Predictions of a model fitted to DFT for materials that may not exist (not calculations):

1. single-layer MoSSe (Se side down)/AuAl2(111): ML-r2SCAN+rVV10 with HSE06 band edges (remark: this method failed a lab check) ΦBn 0.7 eV
2. BaGa4Ni2Y (P63/mmc): ML-r2SCAN meta-GGA plasma frequency 3.8 eV